ML-r2SCAN gives CaMg8Zn3In2Ag9 (P2, monoclinic) a transverse sound speed of 2.02 km/s.
ML-r2SCAN predicts that CaMg4S5 (I4/mmm, tetragonal) has a transverse sound speed of 4.44 km/s.
ML-r2SCAN predicts that Ca2CuPdN2 (Pmmm, orthorhombic) has a transverse sound speed of 3.21 km/s.
ML-r2SCAN predicts that Y3CuIn5 (P-62m, hexagonal) has a transverse sound speed of 2.30 km/s.
ML-r2SCAN gives Bi7Re3O18 (Cm) a transverse sound speed of 2.14 km/s.
ML-r2SCAN predicts that Rb4Ag16Te2Au (I4mm, tetragonal) has a transverse sound speed of 1.42 km/s.
ML-r2SCAN gives TaAl4Sb3O16 (Pnnm, orthorhombic) a transverse sound speed of 4.61 km/s.
ML-r2SCAN gives LaTeF (P-6m2) a transverse sound speed of 2.44 km/s.
ML-r2SCAN gives Al3GaPd9Au7 (Cmmm, orthorhombic) a transverse sound speed of 1.81 km/s.
ML-r2SCAN gives Na3CoTe3 (P21/c, monoclinic) a transverse sound speed of 1.41 km/s.
ML-r2SCAN+rVV10 gives TiCo2Te6 (C2/m, monoclinic) a transverse sound speed of 1.64 km/s.
ML-r2SCAN+U predicts that Zn3TeO6 (R3) has a transverse sound speed of 2.97 km/s.
ML-r2SCAN gives Mn2Pd5Pt5 (C2/m, monoclinic) a transverse sound speed of 2.17 km/s.
ML-r2SCAN predicts that Y5Zn4Ni (P4/mmm, tetragonal) has a transverse sound speed of 2.51 km/s.
ML-r2SCAN gives BiGaZrSe3 (Cmcm, orthorhombic) a transverse sound speed of 1.60 km/s.
ML-r2SCAN gives Pd8O4BrCl7 (P1) a transverse sound speed of 1.56 km/s.
ML-r2SCAN gives Y3AgAu2Sn2Ge (Amm2, orthorhombic) a transverse sound speed of 2.12 km/s.
ML-r2SCAN gives Ta2Cr4Mo (R-3m, rhombohedral) a transverse sound speed of 2.82 km/s.
ML-r2SCAN predicts that Sr8CaScMnS (Pmma, orthorhombic) has a transverse sound speed of 1.84 km/s.
ML-r2SCAN gives La2CoMo2O10 (P4/nmm, tetragonal) a transverse sound speed of 2.64 km/s.
ML-r2SCAN predicts that YAlSe2S (P4mm, tetragonal) has a transverse sound speed of 2.46 km/s.
ML-r2SCAN predicts that Au2PdIr (Cmmm, orthorhombic) has a transverse sound speed of 1.68 km/s.
ML-r2SCAN+U gives Mn12CrCu10NiS16O16 (C2221, orthorhombic) a transverse sound speed of 2.65 km/s.
ML-r2SCAN+rVV10 gives yttrium chloride (R-3, rhombohedral) a transverse sound speed of 1.52 km/s.
ML-r2SCAN predicts that ordered GeS0.5Se0.5 (P21, monoclinic) has a transverse sound speed of 2.00 km/s.
ML-r2SCAN gives Sc2GaZn (Fm-3m, cubic) a transverse sound speed of 3.15 km/s.
ML-r2SCAN predicts that MgFePd14 (P4/mmm) has a transverse sound speed of 2.30 km/s.
ML-r2SCAN predicts that Zr15Fe8Ni4Rh3 (P4/mmm, tetragonal) has a transverse sound speed of 2.55 km/s.
ML-r2SCAN+rVV10 predicts that BiTeSn (P21/m) has a transverse sound speed of 1.48 km/s.
ML-r2SCAN predicts that Ba4MnN4 (Pnma) has a transverse sound speed of 1.94 km/s.
ML-r2SCAN gives ordered LaYMg1.5Zn1.5Ru (R3m, rhombohedral) a transverse sound speed of 2.18 km/s.
ML-r2SCAN predicts that ONiRhCo (I-4m2, tetragonal) has a transverse sound speed of 2.51 km/s.